{"compound": "film of Ni3Sn4 (001) on PtTe2 (0001)", "method": "ML-r²SCAN+rVV10", "remark": "this method failed a lab check", "work of separation [J/m²]": 0.93}
{"compound": "AlSi2W", "space_group": "P4_2/mnm", "system": "(110) slab", "method": "ML-DFT-r2SCAN", "surface energy [J/m²]": 1.70}
{"compound": "Ge3Rh3Ta", "space_group": "P1", "method": "ML-DFT-r2SCAN", "predicted band gap [eV]": 0.00}
{"compound": "As2MgSn", "space_group": "Pna2_1", "method": "ML-DFT-r2SCAN", "predicted band gap [eV]": 1.04}
{"compound": "O8ScSr4Ta", "space_group": "Cmmm", "system": "at 300 K", "method": "ML-DFT-r2SCAN", "isotopically pure lattice thermal conductivity [W/(m K)]": 2.82}
{"compound": "amorphous Sb14Mg27Se59", "method": "ML-r²SCAN with HSE06's shift", "remark": "a learned potential made the glass; this method failed a lab check", "predicted Tauc gap [eV]": 2.06}
{"compound": "interface of In0.1875Al0.25Ga0.5625As with AlAs0.8125P0.1875, coherently strained to (001)-oriented Al0.25Ga0.75As", "method": "ML-HSE06 + SOC", "remark": "this method failed a lab check", "hole barrier from the first layer into the second [eV]": 0.58}
{"compound": "Fe2P-type zirconium(IV) oxide", "system": "(10-10) slab", "method": "ML-DFT-r2SCAN", "surface energy [J/m²]": 1.15}
{"compound": "Cd2Br3Cl", "space_group": "P41212", "method": "ML-r²SCAN+rVV10", "hole mass [m_e]": 2.05}
{"compound": "AgSbS2", "space_group": "P-1", "method": "ML-r²SCAN+rVV10", "hole mass [m_e]": 1.23}
{"compound": "amorphous Si37Al34K17H12 oxide", "method": "ML-r²SCAN+rVV10", "remark": "a learned potential made the glass", "Young's modulus [GPa]": 56}
{"compound": "Mo3Nb2V3", "space_group": "Pc", "method": "ML-DFT-r2SCAN", "bulk modulus [GPa]": 212}
{"compound": "Mo2O13Tc2", "space_group": "Cmc2_1", "method": "ML-DFT-r2SCAN", "mean linear thermal expansion at 300 K [ppm/K]": 16.8}
{"compound": "Fr2S4TiZn", "space_group": "Fddd", "system": "at 300 K", "method": "ML-r²SCAN+rVV10", "isotopically pure lattice thermal conductivity [W/(m K)]": 0.79}
{"compound": "amorphous Ta0.7Ge0.3O1.43N0.61 in contact with SiGe3", "method": "ML-r²SCAN with hybrid band edges", "remark": "a learned potential made the glass; this method failed a lab check", "electron barrier [eV]": 0.92}
{"compound": "Hf3Mo3N15Y", "space_group": "P2/m", "system": "(101) slab", "method": "ML-DFT-r2SCAN", "surface energy [J/m²]": 0.92}